Compound & Space group & Functional & Electron effective mass [m0] \\
\hline
Be$_{2}$CrIr$_{3}$Se$_{8}$ & Fd-3m & ML-r2SCAN & 1.04 \\
CaF$_{24}$Hf$_{3}$Pd$_{3}$Zr & P-1 & ML-r2SCAN & 32 \\
N$_{2}$Na$_{8}$Se & I4$_{1}$md & ML-r2SCAN & 0.226 \\
Mg2NaInSe4 & C2/m & ML-r²SCAN+rVV10 & 0.34 \\
Al$_{3}$Co$_{3}$Mn$_{2}$O$_{16}$ & Cm & ML-r²SCAN+U & 11.0 \\
Ag$_{14}$B$_{7}$Ca$_{2}$Ga$_{7}$NpO$_{33}$ & P-1 & ML-r2SCAN & 5.3 \\
Cu$_{2}$GeK$_{6}$Pu$_{2}$S$_{15}$V$_{4}$ & P3 & ML-r2SCAN & 17.1 \\
ClH$_{11}$LiN$_{3}$O$_{4}$Sr$_{15}$ & P-1 & ML-r²SCAN+rVV10 & 1.58 \\
HgScO(BO3) & Pmc21 & ML-r2SCAN & 0.56 \\
ordered Sr$_{0.25}$Ca$_{0.75}$Lu$_{2}$O$_{4}$ & Pm & ML-r2SCAN & 0.66 \\
Cs$_{2}$Lu$_{2}$O$_{18}$Se$_{4}$Zn & P-1 & ML-r2SCAN & 0.64 \\
H$_{2}$MgO$_{8}$Se$_{2}$ & P2$_{1}$/c & ML-r2SCAN & 0.61 \\
Cd$_{3}$Rb$_{8}$SnTe$_{16}$Th$_{4}$ & Pc & ML-r²SCAN+rVV10 & 1.44 \\
FrSe$_{2}$Y & R-3m & ML-r²SCAN+rVV10 & 0.48 \\
ZnAl2TiN4 & Pmn21 & ML-r2SCAN & 1.90 \\
Ba$_{2}$Br$_{8}$C$_{9}$S$_{5}$ & P-1 & ML-r²SCAN+rVV10 & 3.2 \\